Machine-learning estimates, not calculations

formula & method & interface separation energy [J/m^2] \\
\hline
Fm-3m Al(111) on P6/mmm TiB2(10-11) & estimated r²SCAN+rVV10 & 2.6 \\